ScSbO₃ (space group R3m, rhombohedral) / ML-r2SCAN / ε(0) 12.0
YNi₂Ge₂ (space group I4/mmm, tetragonal), (101) surface / ML-r2SCAN / surface energy per unit area 1.59 J m-2